{"compound": "Pb(ONa)I", "space_group": "Pnma", "method": "ML-HSE06", "reflectivity below the band gap": 0.123}
{"compound": "Li2La2O2SeS", "space_group": "P4mm", "method": "ML-r2SCAN", "largest longitudinal component of the piezoelectric stress tensor in any direction [C/m²]": 0.29}
{"compound": "Tb2BaS4", "space_group": "Pnma", "method": "ML-r2SCAN", "ΣI_IR [km/mol]": 3247}
{"compound": "C13H14Cl2SiZr", "space_group": "P-1", "method": "ML-r2SCAN+rVV10 shifted to the HSE06 gap", "refractive index at 589 nm for light polarized along c": 1.87}
{"compound": "Ti4PuTe8", "space_group": "R-3m", "method": "ML-r2SCAN+rVV10", "transverse wave speed cT [km s⁻¹]": 2.01}
{"compound": "GaCrNbTa", "space_group": "P4mm", "method": "ML-r2SCAN", "spin polarization of the current [%]": -21}
{"compound": "ZnFeSe2", "space_group": "P2_1/c", "method": "ML-HSE06", "predicted Eg^dir [eV]": 2.27}
{"compound": "Au2Y4SrCN3", "space_group": "P-3m1", "method": "ML-r2SCAN", "square root of the mean-square Fermi velocity [×10⁵ m/s]": 4.01}
{"compound": "Rb2PdC2", "space_group": "P-3m1", "method": "ML-r2SCAN", "Eg (r2SCAN, no SOC) [eV]": 1.75}
{"compound": "TiBr4", "space_group": "P21/c", "method": "ML-r2SCAN+rVV10", "Debye temperature from the mean phonon frequency [K]": 252}
{"compound": "OSi2", "space_group": "Cmcm", "method": "ML-r2SCAN", "vm [km s⁻¹]": 4.94}
{"compound": "InRu3Sc2", "space_group": "R-3m", "method": "ML-r2SCAN", "ratio of bulk modulus to shear modulus": 3.32}
{"compound": "Nb2YB6", "space_group": "P6/mmm", "method": "ML-r2SCAN", "calculated density [g cm⁻³]": 6.23}
{"compound": "NdHoBr3Cl3", "space_group": "P21/c", "method": "ML-r2SCAN and r2SCAN+rVV10", "electronic polarizability αe [Å³ per formula unit]": 26.2}
{"compound": "RaClF", "space_group": "P4/nmm", "method": "ML-r2SCAN+rVV10", "vibrational Helmholtz free energy at 200 K [meV atom⁻¹]": -1.6}
{"compound": "In3Au5Ca4", "space_group": "Pm", "method": "ML-r2SCAN", "single-crystal elastic constant C33 [GPa]": 91}
{"compound": "GaNi2Ac2", "space_group": "Immm", "method": "ML-r2SCAN", "smallest principal Drude plasma energy ħω_p [eV]": 2.94}
{"compound": "Ga5Mn5Sr2", "space_group": "Pmmm", "method": "ML-r2SCAN", "interband part of Im ε(ω) at a photon energy of 1.5 eV": 22.9}
{"compound": "LaBi2AgAu4", "space_group": "R-3m", "method": "ML-r2SCAN", "predicted energy gap including spin-orbit interaction [eV]": 0.00}
{"compound": "Zr2RuGa2", "space_group": "P4/mbm", "method": "ML-r2SCAN", "ħω_p (max) [eV]": 3.39}
{"compound": "Nb4WO13", "space_group": "P1", "system": "(101) surface, from the bulk band edges", "method": "ML-HSE06", "conduction band minimum below the vacuum level [eV]": 5.23}
{"compound": "ThO2", "space_group": "P21/c", "method": "ML-r2SCAN", "ratio of bulk modulus to shear modulus": 2.38}
{"compound": "Zn8Mn", "space_group": "I4/mmm", "method": "ML-r2SCAN", "reflectivity for light of wavelength 450 nm [%]": 70.2}
{"compound": "OsCuNa2O6", "space_group": "I4/m", "method": "ML-r2SCAN+U shifted to the HSE06 gap", "E_onset (direct absorption, α = 1/μm) [eV]": 1.78}